Estimates, from a fitted model

Columns: ML-estimated enthalpy of formation [eV per atom]; ML-estimated volume per atom [Å³]
Li2O7U2 is -3.07, 12.61
actinium tin chloride (AcSnCl5) is -2.08, 28.3
nickel plutonium selenide (NiPuSe3) (Pnma) is -1.12, 20.7
calcium uranium oxide (CaUO4) is -3.44, 13.30
holmium uranium silicide (Ho4.105U12.315Si4) is -0.28, 23.1
Co4U5 intermetallic is -0.18, 17.16
thorium selenide (Th2Se3) is -1.96, 26.2
ThNi3 intermetallic is -0.40, 15.46